Machine-learning estimates, not calculations

When an orthorhombic BaZnF4(010)/tetragonal AgInS2(110) junction is calculated with ML-predicted r2SCAN+rVV10, the work of separation is 0.62 J/m².
We ran ML-predicted r2SCAN+rVV10 on a fcc Pt(110)/cubic HoTl(110) junction and found that its work of separation is 4.67 J/m².
When an orthorhombic Pd3Te2(010)/orthorhombic SrNbO3(010) junction is calculated with ML-predicted r2SCAN+rVV10, the work of separation is 1.7 J/m².
We ran ML-predicted r2SCAN+rVV10 on Fm-3m InTe(100) on Pnma NiSi(111) and found that its work of separation is 1.62 J/m².
When an orthorhombic SrSn(010)/tetragonal Ta3B2(111) junction is calculated with ML-predicted r2SCAN+rVV10, the work of separation is 1.68 J/m².
We ran ML-predicted r2SCAN+rVV10 on a cubic TaC(100)/orthorhombic BaPd(111) junction and found that its work of separation is 1.44 J/m².
When a body-centered tetragonal In(110)/tetragonal TiAl(001) junction is calculated with ML-predicted r2SCAN+rVV10, the work of separation is 2.99 J/m².
We ran ML-predicted r2SCAN+rVV10 on Pnma CoB(210) on F-43m CdTe(110) (remark: this method failed a lab check: work of separation) and found that its work of separation is 1.04 J/m².
When Pnnm OsP2(010) on R-3c RhF3(01-12) is calculated with ML-predicted r2SCAN+rVV10, the work of separation is 1.95 J/m².
When a rhombohedral As(0001)/tetragonal Ta5Si3(110) junction is calculated with ML-predicted r2SCAN+rVV10, the work of separation is 2.44 J/m².
We ran ML-predicted r2SCAN+rVV10 on a fcc Pd(111)/tetragonal LaCuOSe(101) junction (remark: this method failed a lab check: work of separation) and found that its work of separation is 1.74 J/m².
We ran ML-predicted r2SCAN+rVV10 on Pnma NiGe(101) on Fm-3m Ir2P(111) and found that its work of separation is 3.3 J/m².
We ran ML-predicted r2SCAN+rVV10 on P2/c ZnWO4(110) on P63/mmc Al5C3N(0001) and found that its work of separation is 1.58 J/m².
We ran ML-predicted r2SCAN+rVV10 on a cubic Cu3NbSe4(110)/cubic BAs(110) junction and found that its work of separation is 0.83 J/m².
We ran ML-predicted r2SCAN+rVV10 on LiYF4(101) covered by Pd(001) (remark: this method failed a lab check: a work of adhesion's change between two substrates) and found that its work of separation is 0.53 J/m².
We ran ML-predicted r2SCAN+rVV10 on BeAl2O4(100) covered by Fe(110) (remark: this method failed a lab check: a work of adhesion's change between two substrates) and found that its work of separation is 1.76 J/m².